ML estimates for materials that may not exist (not first-principles results).

When VSb₂O₄Cl₇ (P-1) is calculated with ML-HSE06 hybrid DFT, the estimated band gap Eg is 3.0 eV.
When CuZrS₃ (copper zirconium sulfide) (P2₁/m) is calculated with ML-HSE06 hybrid DFT, the estimated band gap Eg is 0.0 eV.
When Tl₄CaU₃O₁₂ (thallium calcium uranium oxide) (Im-3m) is calculated with ML-HSE06 hybrid DFT, the estimated band gap Eg is 3.1 eV.
When Cs4Mg2Si8SnGe9 (P-1) is calculated with ML-HSE06 hybrid DFT, the estimated band gap Eg is 1.7 eV.
We ran ML-HSE06 hybrid DFT on SnGe2Se6 (R3) and found that its estimated band gap Eg is 1.7 eV.
When Zn3Re3Ag3HgSb3Rh3 (P1) is calculated with ML-HSE06 hybrid DFT, the estimated band gap Eg is 0.0 eV.
We ran ML-HSE06 hybrid DFT on Sr₂Hf₁₈Al₃Bi₇Sb₄ (Pmm2) and found that its estimated band gap Eg is 0.0 eV.
When ordered Cs₀.₁₂₅Li₀.₈₇₅Mg₂ZnInO₅ (Cm) is calculated with ML-HSE06 hybrid DFT, the estimated band gap Eg is 3.5 eV.
When CsGaTiO₄ (cesium gallium titanium oxide) (Cm) is calculated with ML-HSE06 hybrid DFT, the estimated band gap Eg is 5.9 eV.
We ran ML-HSE06 hybrid DFT on Pd₂Te₃ (palladium telluride) (R-3c) and found that its estimated band gap Eg is 0.0 eV.
When NbV3O10 (P21) is calculated with ML-HSE06 hybrid DFT, the estimated band gap Eg is 2.9 eV.
When BaMg₂(AsO₄)₂ (R-3) is calculated with ML-HSE06 hybrid DFT, the estimated band gap Eg is 5.8 eV.
When K₂CrO₄ (potassium chromium oxide) (I4/mmm) is calculated with ML-HSE06 hybrid DFT, the estimated band gap Eg is 3.3 eV.
We ran ML-HSE06 hybrid DFT on CuMnScSe₃ (copper manganese scandium selenide) (P-1) and found that its estimated band gap Eg is 1.6 eV.
We ran ML-HSE06 hybrid DFT on SrSc₆Cu₃Te₃S₈ (Pmmm) and found that its estimated band gap Eg is 0.0 eV.
We ran ML-HSE06 hybrid DFT on Sc₇Ni₂Te₂ (scandium nickel telluride) (Imm2) and found that its estimated band gap Eg is 0.0 eV.
When ZnBeSi₂N₄ (Pna2₁) is calculated with ML-HSE06 hybrid DFT, the estimated band gap Eg is 5.9 eV.
When SrAl₂H₈ (strontium aluminum hydride) (C2/m) is calculated with ML-HSE06 hybrid DFT, the estimated band gap Eg is 4.7 eV.
We ran ML-HSE06 hybrid DFT on BaSiB₂Se₆ (P1) and found that its estimated band gap Eg is 3.1 eV.
When Mn₅Cr(PO₄)₆ (P1) is calculated with ML-HSE06 hybrid DFT, the estimated band gap Eg is 2.1 eV.
When CsTaS₄ (cesium tantalum sulfide) (Cm) is calculated with ML-HSE06+D3, the estimated band gap Eg is 2.2 eV.
We ran ML-HSE06 hybrid DFT on K₂Rb₄MgPbCl₁₀ (Pc) and found that its estimated band gap Eg is 5.1 eV.
We ran an ML model of an optimally tuned hybrid with spin-orbit coupling on Ce₈H₄Se₇SF₄ (P-6m2) and found that its estimated band gap Eg is 2.4 eV.
When CaGa2Cl8 (C2/m) is calculated with ML-HSE06 hybrid DFT, the estimated band gap Eg is 5.6 eV.